Surrogate-model predictions

- tetragonal SrNb₄O₆(001)/orthorhombic CuTe(001) interface: ML-estimated r2SCAN+rVV10 work of separation (WoS) 1.04 J m-2
- P63/mcm Ta5N6(0001) on P21/c La2Si2O7(001): ML-estimated r2SCAN+rVV10 (remark: this method failed a lab check: work of separation) work of separation (WoS) 2.2 J m-2
- tetragonal AgYTe₂(101)/tetragonal LaOF(101) interface: ML-estimated r2SCAN+rVV10 work of separation (WoS) 0.78 J m-2
- orthorhombic IrGe(001)/trigonal Ge₂As₂Te₅(0001) interface: ML-estimated r2SCAN+rVV10 (remark: this method failed a lab check: work of separation) work of separation (WoS) 0.93 J m-2
- orthorhombic ZrGe₂(010)/monoclinic SrGa₄O₇(110) interface: ML-estimated r2SCAN+rVV10 (remark: this method failed a lab check: work of separation) work of separation (WoS) 1.99 J m-2
- α-SnWO₄(010)/tetragonal CuInS₂(103) interface: ML-estimated r2SCAN+rVV10 work of separation (WoS) 0.41 J m-2
- Fm-3m TbAs(100) on P63/mmc Ti2AlC(0001): ML-estimated r2SCAN+rVV10 work of separation (WoS) 2.61 J m-2
- fcc Rh(100)/orthorhombic CaAg(001) interface: ML-estimated r2SCAN+rVV10 work of separation (WoS) 3.29 J m-2
- rhombohedral LaCuO₃(011̄2)/hexagonal Nb₂AlC(0001) interface: ML-estimated r2SCAN+rVV10 work of separation (WoS) 6.97 J m-2
- fcc Pd(100)/L12 ScRh₃(111) interface: ML-estimated r2SCAN+rVV10 work of separation (WoS) 3.96 J m-2
- Ca(111) on top of fluorite-type CoSi₂(111): ML-estimated r2SCAN+rVV10 (remark: this method has passed no lab check, and failed one on pairs that react) interfacial cleavage energy 2.88 J m-2
- α-Ga(111)/cubic YbHg(100) interface: ML-estimated r2SCAN+rVV10 work of separation (WoS) 2.29 J m-2
- Cmcm ZrTe5(010) on P63/mmc Ti2AlN(10-10): ML-estimated r2SCAN+rVV10 work of separation (WoS) 1.06 J m-2
- Ce(001) on top of scheelite-type HfGeO₄(001): ML-estimated r2SCAN+rVV10 (remark: this method failed a lab check: a work of adhesion's change between two substrates) interfacial cleavage energy 2.89 J m-2
- α-W(110)/rhombohedral RbLuSe₂(101̄4) interface: ML-estimated r2SCAN+rVV10 (remark: this method failed a lab check: work of separation) work of separation (WoS) 1.07 J m-2
- MAX-phase Zr₂InN(101̄0)/cubic YPd₃(110) interface: ML-estimated r2SCAN+rVV10 work of separation (WoS) 2.36 J m-2
- I4/mmm BaO2(001) on Pnma MoO3(100): ML-estimated r2SCAN+rVV10 work of separation (WoS) 0.54 J m-2
- Pt(001) on top of fluorite-type CeO₂(110): ML-estimated r2SCAN+rVV10 (remark: this method failed a lab check: a work of adhesion's change between two substrates) interfacial cleavage energy 1.66 J m-2
- rhombohedral RbNdS₂(101̄4)/hexagonal SrAgP(101̄4) interface: ML-estimated r2SCAN+rVV10 work of separation (WoS) 0.78 J m-2
- monoclinic BiVO₄(111̄)/trigonal Ho₂O₂Se(0001) interface: ML-estimated r2SCAN+rVV10 work of separation (WoS) 0.85 J m-2
- cubic ScPt(110)/cubic MgAg(111) interface: ML-estimated r2SCAN+rVV10 work of separation (WoS) 1.95 J m-2
- orthorhombic HfSi(110)/cubic HfPdSn(110) interface: ML-estimated r2SCAN+rVV10 (remark: this method failed a lab check: work of separation) work of separation (WoS) 2.72 J m-2
- Pm-3m HoMg(110) on Fd-3m ZrMo2(100): ML-estimated r2SCAN+rVV10 work of separation (WoS) 3.16 J m-2
- oP₁₀-CrB₄(100)/monoclinic Sr₂Ru₃O₁₀(101̄) interface: ML-estimated r2SCAN+rVV10 work of separation (WoS) 4.8 J m-2